According to ML-r2SCAN, a (11$\bar{1}$) slab of Sr$_{2}$Tm$_{2}$O$_{5}$ in C2/m has a surface energy σ of 0.93 J m⁻².

At the ML-r2SCAN level, a (001) slab of Ca$_{2}$Y$_{2}$HfIn$_{8}$Pd$_{4}$ in Pmma shows a surface energy σ of 0.88 J m⁻².

According to ML-r2SCAN, a (110) slab of Pa$_{5}$Al$_{2}$ in C2/c has a surface energy σ of 1.56 J m⁻².

According to ML-r2SCAN, a (100) slab of PdSe$_{2}$O$_{7}$ in P2$_{1}$/c has a surface energy σ of 0.28 J m⁻².

At the ML-r2SCAN level, a (110) slab of LuNi$_{2}$ in I$\bar{4}$2d shows a surface energy σ of 1.84 J m⁻².

At the ML-r2SCAN level, a (100) slab of Co$_{5}$CuBiPd$_{7}$ in Pca2$_{1}$ shows a surface energy σ of 1.33 J m⁻².

According to ML-r2SCAN, a (11$\bar{2}$2) slab of Si$_{3}$O in P6$_{2}$22 has a surface energy σ of 0.94 J m⁻².

According to ML-r2SCAN+rVV10, a (101) slab of Sc$_{2}$TiSnO$_{6}$ in Cc has a surface energy σ of 1.04 J m⁻².